According to ML-r²SCAN, the Nb$_4$VO$_{12}$ (010) surface in P1, No. 1 (from the bulk band edges) has an ionization energy of 6.62 eV. According to ML-HSE, the Ca$_3$La$_2$Al$_2$Cd$_6$As$_{10}$ (011) surface in Pnma, No. 62 (from the bulk band edges) has an ionization energy of 4.19 eV. At the ML-r²SCAN level, the (100) surface of BaSrCaWO6 in F-43m (from the bulk band edges) shows an ionization energy of 4.89 eV. At the ML-r²SCAN level, the (101) surface of LiRaP in P42/mmc (from the bulk band edges) shows an ionization energy of 2.50 eV. At the ML-r2SCAN+rVV10 level, the CsPrCdTe$_3$ (10-1) surface in P2$_1$, No. 4 (from the bulk band edges) (remark: 4f levels left out) shows an ionization energy of 4.25 eV. At the ML-r²SCAN level, the Y$_2$Si$_2$O$_7$ (101) surface in P4$_3$2$_1$2, No. 96 (from the bulk band edges) shows an ionization energy of 7.48 eV. At the ML-HSE level, the ZrSeS$_2$ (011) surface in P2$_1$/m, No. 11 (from the bulk band edges) shows an ionization energy of 5.72 eV. According to ML-HSE, the LiCuF$_3$ (111) surface in I4/mcm, No. 140 (from the bulk band edges) has an ionization energy of 8.91 eV. According to ML-r2SCAN+rVV10, the YTaO$_4$ (001) surface in I4$_1$/amd, No. 141 (from the bulk band edges) has an ionization energy of 8.21 eV. At the ML-HSE level, the (11-1) surface of Ag2CdMnO4 in P2/m (from the bulk band edges) shows an ionization energy of 5.73 eV. According to ML-r²SCAN, the LiCr$_5$S$_8$ (91-1) surface in C2/m, No. 12 (from the bulk band edges) has an ionization energy of 5.72 eV. According to ML-r²SCAN, the Ca$_4$Lu$_2$TaNbSe$_6$S$_6$ (-111) surface in P-1, No. 2 (from the bulk band edges) has an ionization energy of 5.75 eV. According to ML-r²SCAN, the Sr$_3$Nb$_6$F$_{20}$ (10-12) surface in P-3c1, No. 165 (from the bulk band edges) has an ionization energy of 4.29 eV. According to ML-HSE, the Hf$_2$Fe$_2$CuNi$_2$SnO$_{12}$ (02-21) surface in R3, No. 146 (from the bulk band edges) has an ionization energy of 7.10 eV. According to ML-HSE, the Li$_3$Ag$_{14}$IBr$_{18}$ (010) surface in Cm, No. 8 (from the bulk band edges) has an ionization energy of 6.67 eV. According to ML-HSE, the Tl$_6$OCl$_4$ (001) surface in P4/mnc, No. 128 (from the bulk band edges) has an ionization energy of 5.43 eV.